Task: estimate the ML-r²SCAN shifted to the HSE06 gap + SOC result for Pb(SCN)Cl (space group Pnma).
Answer: direct-transition absorption coefficient α(589 nm) 0 per μm

Q: What does ML-r²SCAN shifted to the HSE06 gap give for YGa7AsS13 (space group Pna21)?
A: The direct-transition absorption coefficient α(589 nm) is 0 per μm.

Q: What does ML-r²SCAN+rVV10 shifted to the HSE06 gap give for monoclinic Ag1 S3 Th1 Tl1 (space group C2/m)?
A: The direct-transition absorption coefficient α(589 nm) is 0 per μm.

Task: estimate the ML-r²SCAN+U shifted to the HSE06 gap result for orthorhombic F7 Fe1 Se1 (space group Cmc2_1).
Answer: direct-transition absorption coefficient α(589 nm) 0 per μm

Q: What does ML-r²SCAN+U shifted to the HSE06 gap give for triclinic Cr3 Nb1 O24 P6 Ti2 (space group P1)?
A: The direct-transition absorption coefficient α(589 nm) is 0 per μm.

Q: What does ML-r²SCAN shifted to the HSE06 gap give for tetragonal Mg1 Nb12 O32 Zn1 (space group P-42_1m)?
A: The direct-transition absorption coefficient α(589 nm) is 0 per μm.

Q: What does ML-r²SCAN shifted to the HSE06 gap give for monoclinic K1 Mo1 O5 Sb1 (space group P2_1/c)?
A: The direct-transition absorption coefficient α(589 nm) is 0 per μm.

Q: What does ML-r²SCAN shifted to the HSE06 gap give for tetragonal Cl1 Cs1 F3 Sb1 (space group I-42m)?
A: The direct-transition absorption coefficient α(589 nm) is 0 per μm.